Estimates, from a fitted model

# ML-estimated bulk modulus [GPa]; ML-estimated Debye temperature [K]
Nb<sub>3</sub>Fe<sub>2</sub>Mo<sub>3</sub>HO<sub>16</sub> is 151, 467
TiSe<sub>0.15</sub>B<sub>1.85</sub> is 221, 972
K0.91Na1.09MgC2O6 is 57, 481
H<sub>1.98</sub>F<sub>0.02</sub> is 0.82, 126
Ba6Ta3Ga3Se2O22 is 87, 338
HfMoFe is 180, 315
CaTm<sub>2</sub>O<sub>4</sub> is 124, 410
barium cuprate is 85, 326
EuSn<sub>3</sub>Ir is 77, 201
Fe0.04Cu0.96O is 127, 344
Pd(TeO3)2 is 62, 316
NiF<sub>4</sub>Cl is 25.2, 284
AlCoSi<sub>0.98</sub>Pt<sub>0.02</sub> is 156, 570
Ti<sub>0.9</sub>Pd<sub>0.1</sub>Si<sub>2</sub> is 149, 666
Ca(TeO<sub>3</sub>)<sub>2</sub> is 83, 351
K<sub>4</sub>NdCa<sub>3</sub>F<sub>13</sub> is 47.4, 363
SrDy<sub>2</sub>Al<sub>2</sub>CuO<sub>8</sub> is 152, 504
Ta<sub>0.2</sub>W<sub>0.8</sub>B is 345, 548
ordered Sr<sub>0.5</sub>Ca<sub>0.5</sub>Cl<sub>2</sub> is 33.3, 249
Co1.2Ni1.8O4 is 180, 440
HoScS<sub>3</sub> is 82, 318
Fe4LiO14Ta3 is 175, 478
aluminum monobromide is 18.9, 213
ErSiCo<sub>4</sub> is 164, 390
Rb<sub>6</sub>SrTe<sub>3</sub>Br<sub>2</sub>Cl<sub>18</sub> is 15.3, 154
TaMg2O5 is 152, 528
Al<sub>10</sub>Au<sub>0.4</sub>Co<sub>1.6</sub>Ba is 81, 428
LiSi<sub>2</sub>O<sub>2</sub> is 61, 573
Lu<sub>3</sub>I<sub>38</sub> is 8.5, 92.1
CuAs<sub>2</sub> is 83, 296
C<sub>12</sub>H<sub>4</sub>Cl<sub>2</sub>I<sub>2</sub>O<sub>2</sub>N<sub>4</sub> is 10.5, 202
Ta<sub>2</sub>PbO<sub>6</sub> is 152, 362